Learned estimates of DFT results for known or invented materials (not first-principles results)

[ML-r2SCAN+rVV10] glassy Ga29Ge16Te55 (remark: a learned potential made the glass): E_form = -0.2 eV atom⁻¹
[ML-r2SCAN+rVV10 with HSE06 band edges] tetragonal Ba2Nb5O9(001)/orthorhombic SrHfO3(010) stack (remark: this method failed a lab check): φ_Bn = 1.8 eV
[ML-r2SCAN meta-GGA] Cs3GaO3 (P2_1/c, monoclinic): ε(0) = 11
[ML-r2SCAN with HSE06 band edges] CoAs3 (Im-3), Cr on As's site (remark: further charges may be stable): charge-state transition level (0/1-) referenced to the VBM = 0.1 eV
[ML-r2SCAN+rVV10] Nb(110) in contact with TaN-terminated ε-Fe2N-structured Ta2N(10−11) (remark: this method failed a lab check): work of separation W_sep = 3.8 J/m^2
[ML-r2SCAN meta-GGA] Ag2O2Sr (I4_1/amd, tetragonal): isotope-pure κ_ph at T = 300 K, averaged over directions (BTE, r2SCAN) = 1.7 W/(m K)
[ML-HSE06 + spin-orbit coupling] ZnSe0.6875Te0.3125/Ge on Si(110) (remark: this method failed a lab check): CBM of the second layer relative to the first layer = -0.2 eV
[an ML model of the study of a defect (r2SCAN, against HSE06's band edges)] MoNa2O6Ti (P-31c, trigonal), point defect Cu_i (remark: further charges may be stable): formation energy of the defect with the Fermi level at mid-gap, under growth conditions that favour it = -0.2 eV
[ML-r2SCAN+rVV10] C18H12Cl2S4 (P2_1/c, monoclinic): m_h = 5 m₀
[ML-HSE06 hybrid DFT] Co8CsLi7Mn8Rb8Se24 (P1, triclinic): predicted VBM–CBM gap = 2.0 eV
[an ML model of a dielectric-dependent hybrid + spin-orbit coupling] β-Al0.5In0.25Ga1.25O3/β-Al0.75Ga1.25O3 on β-Lu2O3(001) (remark: this method failed a lab check): CBM of the second layer relative to the first layer = 0.4 eV
[ML-HSE06 + spin-orbit coupling] Zn0.4375Mg0.5625S0.6875Te0.3125/HgZnS (25% Hg) heterojunction grown on GaAs(001) (remark: this method failed a lab check): VBM of the first layer relative to the second layer = 0.6 eV
[ML-r2SCAN meta-GGA] AuHf2 (I4/mmm, tetragonal), Hf–Au antisite pair, charge: 0: energy required to interchange two atoms on nearby lattice sites = 2.7 eV
[ML-r2SCAN meta-GGA] Cu2AuSn (F-43m): elastic shear modulus = 16 GPa
[ML-r2SCAN meta-GGA] Ho7Rh3 (P63mc): elastic shear modulus = 21 GPa
[ML-r2SCAN+rVV10 with HSE06 band edges] tetragonal FeF2(110)/cubic Cu3TaS4(110): VBM of the film relative to the substrate = -0.2 eV
[ML-r2SCAN meta-GGA] Bi3Se4 (P63/m), (11-20) surface: workfunction = 4.3 eV
[ML-r2SCAN+rVV10] amorphous As37Se58S5 (remark: a learned potential made the glass): density ρ = 4.3 g/cm³
[an ML model of a dielectric-dependent hybrid + spin-orbit coupling] K0.5Ag0.5Ta0.5Nb0.5O3/LaGaO3 heterojunction grown on CaZr0.5Ge0.5O3(001) (remark: this method failed a lab check): VBM of the first layer relative to the second layer = 0.5 eV
[ML-r2SCAN+rVV10] glassy 59.9HfO2·19.3TiO2·7P2O5·13.9ZrO2 (remark: a learned potential made the glass): density ρ = 6.9 g/cm³
[ML-r2SCAN meta-GGA] Al5CuGa2 (Cmcm, orthorhombic): bulk resistivity at room temperature = 10 μΩ cm
[ML-HSE06 hybrid DFT] SrZnO2 (strontium zinc oxide) (Pmc2_1, orthorhombic), point defect Li_Zn (remark: further charges may be stable): charge-state transition level (1+/0) referenced to the VBM = 0.5 eV
[ML-HSE06+D3] BCdNaS3 (P-1, triclinic): predicted VBM–CBM gap = 3.5 eV
[ML-r2SCAN+rVV10] CdSe (cadmium selenide) (F-43m, cubic), (100) surface: IP = 5.7 eV